Approximate values: calculated results with some random noise added.

This section concerns Ge on Si's site next to Hf on Si's site in alpha-quartz SiO2 (P3221), whose binding energy of the complex (Ge_Si′ + Hf_Si× ⇌ (Ge_Si-Hf_Si)′, positive = bound) in approximate HSE06 hybrid DFT is 0.2 eV.
When a carbon–calcium defect pair (C_O–Ca_Zr) in monoclinic zirconium oxide is treated with approximate HSE06 hybrid DFT, the binding energy of the complex (n-type limit, E_F = E_c, positive = bound) is about -1.4 eV.
For a system consisting of an aluminum–nitrogen defect pair (Al_Si–N_O) in zircon-type hafnium orthosilicate (remark: Al_Si–N_O(+4) has rearranged away from the named sites; N_O(+5) may not be converged; the host may rearrange around N_O(+5)), the approximate PBE0 binding energy of the complex (Al_Si′ + N_O••••• ⇌ (Al_Si-N_O)••••, positive = bound) is 4.29 eV.
For reference, the approximate r2SCAN+rVV10 with HSE06 band edges CBO (SnO₂ relative to CaO₂) for the tetragonal SnO₂(110)/tetragonal CaO₂(001) interface is -3.86 eV.
Estimated energy of the lowest-lying structure found with net charge +1 and pair distance 3.87 Å, referenced to the closest pair for an yttrium–vacancy defect pair (Y_Ti–Va_O) in anatase (titania) (remark: Y_Ti–v_O(+1) is lower with its parts further apart) (approximate r2SCAN meta-GGA): about 0.36 eV.
Approximate HSE06 hybrid DFT predicts the binding energy of the complex (neutral defects, positive = bound) for Mg on Ti's site next to Mg on Ti's site in rutile TiO2 (P42/mnm) (remark: sensitive to the host's soft mode; the host may rearrange around Mg_Ti–Mg_Ti(0)) to be about 0.5 eV.
For reference, the approximate HSE06 hybrid DFT binding energy of the complex (neutral defects, positive = bound) for a lithium–vacancy defect pair (Li_Zn–Va_In) in IGZO (#10, an ordered alloy) (remark: Li_Zn–v_In(0) can rearrange into a lower defect; the host may rearrange around Li_Zn–v_In(0); Li_Zn–v_In can rearrange into a lower defect; the host may rearrange around v_In(0)) is about 0.55 eV.
